Learned estimates of DFT results for known or invented materials (not first-principles results):

Np7Sc14Tl14SiS44 (space group C2/m) by ML-r2SCAN+rVV10 -> conduction-band effective mass 7.2 mₑ